{"compound": "Pd3C", "space_group": "R-3c", "method": "ML-r²SCAN", "vibrational contribution to the free energy at 100 K [meV per atom]": 37.3}
{"compound": "NiSnO3 (nickel stannate)", "space_group": "R3c", "method": "ML-r²SCAN+U", "vibrational contribution to the free energy at 100 K [meV per atom]": 66.4}
{"compound": "K2LiFeF6", "space_group": "Fm-3m", "method": "ML-r²SCAN+U", "vibrational contribution to the free energy at 100 K [meV per atom]": 43.0}
{"compound": "Ba3NF3", "space_group": "Pm-3m", "method": "ML-r²SCAN", "vibrational contribution to the free energy at 100 K [meV per atom]": 22.2}
{"compound": "Zr2Ba", "space_group": "I4/mcm", "method": "ML-r²SCAN", "vibrational contribution to the free energy at 100 K [meV per atom]": 8.4}
{"compound": "Ca2Sc2S3O6", "space_group": "P2_13", "method": "ML-r²SCAN", "vibrational contribution to the free energy at 100 K [meV per atom]": 60.9}
{"compound": "Ta3Mg2C", "space_group": "P4_132", "method": "ML-r²SCAN", "vibrational contribution to the free energy at 100 K [meV per atom]": 44.8}
{"compound": "CsNdS2", "space_group": "P6_3/mmc", "method": "ML-r²SCAN+rVV10", "vibrational contribution to the free energy at 100 K [meV per atom]": 20.8}
{"compound": "RbAuZrTe3", "space_group": "P2_1/m", "method": "ML-r²SCAN", "vibrational contribution to the free energy at 100 K [meV per atom]": 7.7}
{"compound": "ZrVP", "space_group": "Pnma", "method": "ML-r²SCAN", "vibrational contribution to the free energy at 100 K [meV per atom]": 46.7}
{"compound": "MgNb2Co3Bi3", "space_group": "Cc", "method": "ML-r²SCAN+rVV10", "vibrational contribution to the free energy at 100 K [meV per atom]": 28.6}
{"compound": "MnTi4O8", "space_group": "P-1", "method": "ML-r²SCAN+U", "vibrational contribution to the free energy at 100 K [meV per atom]": 67.4}